* Li4BaP2 (R-3m): ML-HSE06 optical dielectric constant 6.84
* SrTiO3 (strontium titanate) (Pm-3m, No. 221): ML-HSE06 optical dielectric constant 5.14
* InPO4 (indium phosphate) (Imma, No. 74): ML-r²SCAN ion-clamped dielectric constant (r²SCAN) 2.96
* Cs2NaYF6 (cesium sodium yttrium fluoride) (Fm-3m, No. 225): ML-HSE06 optical dielectric constant 2.16
* AlInS3 (P-1, No. 2): ML-HSE06 optical dielectric constant 4.89
* La3NBr6 (Pbca, No. 61): ML-HSE06 optical dielectric constant 4.18
* NiTe3(PO4)6 (P1, No. 1): ML-HSE06 optical dielectric constant 3.17
* Sr2Nb2O7 (strontium pyroniobate) (C2/m, No. 12): ML-HSE06 optical dielectric constant 3.03
* PbNi(SO3)2 (Cmc21, No. 36): ML-r2SCAN+U and HSE06 optical dielectric constant 3.51
* Ba32OTe31 (R3m, No. 160): ML-r2SCAN+U and PBEsol+U optical dielectric constant 5.76
* CaAg2SiSe2S2 (C2, No. 5): ML-HSE06 optical dielectric constant 5.81
* PbRu(PO4)2 (C2/m): ML-r²SCAN ion-clamped dielectric constant (r²SCAN) 4.80
* La2RhSbO7 (Imma, No. 74): ML-r²SCAN optical dielectric constant 5.42
* FeH2P3O10 (P21/c, No. 14): ML-HSE06 optical dielectric constant 2.66
* ZrGe7O16 (Immm): ML-HSE06 optical dielectric constant 3.96
* BaAl2O4 (barium aluminate) (P-31m, No. 162): ML-r²SCAN ion-clamped dielectric constant (r²SCAN) 2.89